crystal  method  contact potential [eV]
cubic Sc3InN(100) with an orthorhombic nickel germanide (011) overlayer, coincidence cell 2  ML-r2SCAN+rVV10  1.38
rhombohedral antimony(0001) with a WC-type molybdenum phosphide (10-11) overlayer, coincidence cell 2  ML-r2SCAN+rVV10  0.10
cubic titanium nitride (100) with a tetragonal VNi3(112) overlayer  ML-r2SCAN+rVV10  2.27
cubic iron(II,III) oxide (100) with a cubic Cu3Au(100) overlayer  ML-r2SCAN+rVV10  0.10
orthorhombic iron carbide (010) with a fcc copper(111) overlayer  ML-r2SCAN+rVV10  0.62
monoclinic niobium diarsenide (10-1) with a hexagonal zirconium diboride (10-11) overlayer, coincidence cell 2  ML-r2SCAN+rVV10  -0.95
monoclinic niobium diarsenide (10-1) with a cubic niobium carbide (100) overlayer  ML-r2SCAN+rVV10  -1.42
kagome CoSn(0001) with a hexagonal zinc(0001) overlayer  ML-r2SCAN+rVV10  -0.44
CsCl-type PrHg(110) with a tetragonal TaMoN(001) overlayer  ML-r2SCAN+rVV10  -0.59
tetragonal cobalt distannide (110) with a CsCl-type SmRh(111) overlayer  ML-r2SCAN+rVV10  -0.76
fcc nickel(100) with a hexagonal LaZn5(0001) overlayer  ML-r2SCAN+rVV10  -0.35
cubic TmMg(111) with a cubic niobium carbide (100) overlayer  ML-r2SCAN+rVV10  0.73